Output of a DFT surrogate for materials that may not exist (not calculations).

ML-r2SCAN gives beta-BiTaO4 an isotopically pure average lattice thermal conductivity at room temperature (r2SCAN, BTE) of 1.95 W/m-K. ML-r2SCAN predicts that Zn5Se4Te (space group R3m, #160) (temperature: 300 K) has a k_L (no isotope scattering) of 11.6 W/m-K. ML-r2SCAN predicts that Mg2GeSe3 (space group R-3m) has an isotopically pure average lattice thermal conductivity at room temperature (r2SCAN, BTE) of 1.97 W/m-K. ML-r2SCAN+rVV10 predicts that Ag2ZnGeS4 (space group P-1) has an isotopically pure average lattice thermal conductivity at room temperature (r2SCAN, BTE) of 0.58 W/m-K.